Surrogate-model predictions

crystal; functional; remark; result
Nb2O5(110) (B-type pentoxide structure) covered by In(101); estimated r²SCAN+rVV10; this method failed a lab check: a work of adhesion's change between two substrates; work of interfacial separation per unit area 0.8 J/m²
I41/a BaMoO4(001) on Fdd2 Sr3P4(110); estimated r²SCAN+rVV10; -; interface separation energy 0.85 J/m²